Estimated by a model fitted to DFT

tetragonal FePd(001)/rhombohedral InF3(10-14) by surrogate r2SCAN+rVV10 (remark: this method failed a lab check: work of separation) -> work of separation 2.44 J/m²
P63/mmc Zn(0001) on I4/mcm Zr2Si(001) by surrogate r2SCAN+rVV10 -> work of separation 3.02 J/m²
tetragonal Nb5Se4(100)/tetragonal Zr5Te4(100) by surrogate r2SCAN+rVV10 -> work of separation 0.58 J/m²
tetragonal V3B2(201)/tetragonal MoSi2(001) by surrogate r2SCAN+rVV10 -> work of separation 4.03 J/m²
hexagonal Tm(10-11)/rhombohedral RbNdO2(0001) by surrogate r2SCAN+rVV10 (remark: this method failed a lab check: work of separation) -> work of separation 0.42 J/m²
tetragonal WSi2(001)/hexagonal C(0001) by surrogate r2SCAN+rVV10 -> work of separation 0.5 J/m²
P63/mcm Hf5Ge3(10-10) on Pm-3m MgAu(110) by surrogate r2SCAN+rVV10 -> work of separation 2.95 J/m²
monoclinic MoO2(010)/cubic PbTe(100) by surrogate r2SCAN+rVV10 (remark: this method failed a lab check: work of separation) -> work of separation 0.5 J/m²